# Machine-learning estimates for known or invented materials (not simulated directly)

According to ML-r2SCAN+rVV10, Na3NbSe4 [P-43m, #215] (at 300 K) has a k_L (no isotope scattering) of 0.62 W m-1 K-1.
At the ML-r2SCAN+U level, CoY2O4 [Fd-3m] (at 300 K) shows a k_L (no isotope scattering) of 13.1 W m-1 K-1.
According to ML-r2SCAN, AcInF6 [C2/c, #15] (at 300 K) has a k_L (no isotope scattering) of 1.96 W m-1 K-1.
At the ML-r2SCAN level, Ba6TiO8 [Fm-3m, #225] shows an isotopically pure average lattice thermal conductivity at 300 K (r2SCAN, BTE) of 1.52 W m-1 K-1.